| formula | functional | remark | electron barrier [eV] |
|---|---|---|---|
| Mg2Er in contact with Si(100), with Mo segregation | ML-r2SCAN with HSE06 band edges | this method failed a lab check; 4f levels left out | 0.21 |
| HfRh3 in contact with GaAs(110) | ML-r2SCAN with HSE06 band edges | this method failed a lab check | 0.58 |
| WB2 in contact with GaN(10-10) | ML-r2SCAN with HSE06 band edges | this method failed a lab check | 0.58 |
| Nb3Sn in contact with diamond(111) | ML-r2SCAN with HSE06 band edges | this method failed a lab check | 4.01 |
| TiCu2Al in contact with Ge(100) | ML-r2SCAN with HSE06 band edges | this method failed a lab check | 0.37 |
| CrP2 on diamond(001) | ML-r2SCAN with HSE06 band edges | this method failed a lab check | 4.04 |
| NiGa on GaN(0001) | ML-r2SCAN with HSE06 band edges | this method failed a lab check | 1.20 |
| Ag3Sn on SiGe(110) | ML-r2SCAN with HSE06 band edges | this method failed a lab check | 0.81 |
| Au5Sn in contact with diamond(111) | ML-r2SCAN with HSE06 band edges | this method failed a lab check | 4.05 |
| IrSi in contact with O-terminated diamond(111) | ML-r2SCAN with HSE06 band edges | this method failed a lab check | 3.23 |
| ScNiSi in contact with 6H-SiC(000-1) | ML-r2SCAN with HSE06 band edges | this method failed a lab check | 1.05 |
| BeCu in contact with diamond(111) | ML-r2SCAN with HSE06 band edges | this method failed a lab check | 4.46 |
| Hf5Si3 on Si(110), with segregated Mg | ML-r2SCAN with HSE06 band edges | this method failed a lab check | 0.36 |
| VNi3 on InP(001) | ML-r2SCAN with HSE06 band edges | this method failed a lab check | 0.39 |
| YCu2 in contact with 3C-SiC(100) | ML-r2SCAN with HSE06 band edges | this method failed a lab check | 0.48 |
| VCo2Ga in contact with c-BN(001) | ML-r2SCAN with HSE06 band edges | this method failed a lab check | 3.05 |
| VNi2Ga in contact with Ge(110) | ML-r2SCAN with HSE06 band edges | this method failed a lab check | 0.45 |
| Ti2Ga in contact with In2AsP(001) | ML-r2SCAN with HSE06 band edges | this method failed a lab check | -0.07 |
| WSi2 on Ge(001) | ML-r2SCAN with HSE06 band edges | this method failed a lab check | 0.63 |
| VB2 in contact with AlN(000-1) | ML-r2SCAN with HSE06 band edges | this method failed a lab check | 2.40 |
| Hf2Ga on InAs(110) | ML-r2SCAN with HSE06 band edges | this method failed a lab check | -0.51 |
| Ti3Si in contact with Si(100), with Sb segregation | ML-r2SCAN with HSE06 band edges | this method failed a lab check | 0.31 |
| VSb2 in contact with β-Ga2O3(-201) | ML-r2SCAN with HSE06 band edges | this method failed a lab check | 0.35 |
| Ag3Sb on Ga2AsSb(001) | ML-r2SCAN with HSE06 band edges | this method failed a lab check | 0.25 |